Predictions of a model fitted to DFT for known or invented materials.

Task: estimate the ML-r²SCAN result for Nb2Co2GaSb (space group I-42d) (at 300 K).
Answer: median lifetime of heat-carrying phonons 17.6 ps